Surrogate-model predictions

Within ML-HSE06, N_C bound to a nearest-neighbour C vacancy [-2] in 3C-SiC is found to have a long-range migration barrier of 3.81 eV.